ML-HSE06 predicts that Si2AlSb2 (P2/m) has a predicted energy band gap of 0.80 eV.

ML-r2SCAN gives RbLiBe2V2O8 (P-1) a high-frequency dielectric constant of 3.10.

ML-r2SCAN predicts that the O1 Tl4 Zr5(10-110) surface (R-3m, rhombohedral) has an E_vac − EF of 3.90 eV.

ML-r2SCAN+rVV10 gives amorphous Hf0.93Sc0.03Al0.04O0.79N0.79 (remark: a learned potential made the glass) a tensile modulus of 166 GPa.

ML-r2SCAN predicts that a dilute Rh solute in zinc metal (P4132, cubic) has a heat of solution with respect to the pure elemental solute of -1.07 eV.

ML-HSE06 predicts that Na4HfTaAgSe5S2 (P21/m) has a predicted energy band gap of 1.59 eV.

ML-r2SCAN predicts that the (110) surface of Na3Sr3TaSb2Pb3O18 (P-421m) has a valence band maximum below the vacuum level of 5.65 eV.

ML-r2SCANh predicts that In1 Na1 O5 S1 (C2/c, monoclinic) (remark: without LO-TO splitting) has a highest-frequency Γ mode without LO–TO splitting of 1150 1/cm.

ML-HSE06 gives a lanthanum dopant on a barium site (LaBa) in Ba1 Cu1 Sc1 Se1 Te2 (Cmcm, orthorhombic) (remark: further charges may be stable) an E(+1/0) - E_VBM of 1.02 eV.

an ML model of a dielectric-dependent hybrid+SOC predicts that La0.5Y0.5ScO3/Ba0.5Pb0.5SnO3 on GdScO3(001) (remark: this method failed a lab check) has a conduction band lineup (Ba0.5Pb0.5SnO3 measured from La0.5Y0.5ScO3) of -3.13 eV.

ML-r2SCAN gives As6 Ca5 Si2 (Pbam, orthorhombic) a static εr of 17.5.

ML-r2SCAN predicts that double perovskite LiLa2OsO6 has a predicted energy band gap of 1.22 eV.

ML-r2SCAN predicts that amorphous Mg44Zr29Se27 oxide (remark: a learned potential made the glass) has a zero-frequency dielectric constant of 13.7.

ML-r2SCAN+rVV10 gives Ba2 N4 Pr1 Sb1 (Pmm2, orthorhombic) a formation energy per atom of -0.81 eV atom⁻¹.

ML-HSE06 gives dilithium selenide (I4/mmm, tetragonal) a predicted energy band gap of 3.53 eV.

ML-HSE06 predicts that a silicon dopant on a gallium site (SiGa) in gallium(III) arsenide (P63mc, hexagonal) (remark: further charges may be stable) has an E(+1/0) - E_VBM of 1.35 eV.